The tabulated ML-estimated volume modulus of Pd0.61Te3.39 is 33 GPa. The tabulated ML-estimated volume modulus of Br2O6Pb2SiY2 is 58 GPa. The tabulated ML-estimated volume modulus of SrHf0.83Zr0.17O3 is 110 GPa. The tabulated ML-estimated volume modulus of Cu23Sr6 is 65 GPa. The tabulated ML-estimated volume modulus of Ba3NiPdO6 is 120 GPa. The tabulated ML-estimated volume modulus of BeGa2H8 is 10 GPa. The tabulated ML-estimated volume modulus of CrO is 190 GPa.